Approximate values: calculated results with some random noise added.

The approximate r²SCAN data give the work per unit area to separate the interface without relaxation for crystalline W3Lu deposited on amorphous Al2O3 (remark: a learned potential made the glass) as about 3.25 J m-2.
In this work, the energy per unit area to separate the interface into unrelaxed slabs for the Ru(11-20)/1L-SnS junction (remark: the sheet didn't stay whole) at the approximate r2SCAN+rVV10 level is 4.23 J m-2.
Using approximate r²SCAN, we find that the work per unit area to separate the interface without relaxation for largely disordered TlW deposited on amorphous HfSiO4, with 2 O/nm² at the interface (remark: a learned potential made the glass) is about 1.1 J m-2.
For reference, the approximate r²SCAN work per unit area to separate the interface without relaxation for crystalline MoTiC2 deposited on amorphous HfO2, with 7 O/nm² at the interface (remark: a learned potential made the glass) is 2.91 J m-2.
For a system consisting of the Cu(100)/1L-SnS junction, the approximate r2SCAN+rVV10 energy per unit area to separate the interface into unrelaxed slabs is 1.42 J m-2.
If you need the energy per unit area to separate the interface into unrelaxed slabs for monolayer WSi2N4 on Sc(0001), approximate r2SCAN+rVV10 gives 1.22 J m-2.
The approximate r2SCAN+rVV10 prediction for the energy per unit area to separate the interface into unrelaxed slabs of monolayer WSe2 on Nb(110) is about 0.93 J m-2.
For largely disordered Au3Lu on amorphous HfO2 with 4.5 O/nm² between them (remark: a learned potential made the glass), approximate r²SCAN gives the work per unit area to separate the interface without relaxation as about 4.02 J m-2.
System: monolayer ZrS3 on Mo(100) (remark: the sheet didn't stay whole); functional: approximate r2SCAN+rVV10; energy per unit area to separate the interface into unrelaxed slabs: about 5.53 J m-2.
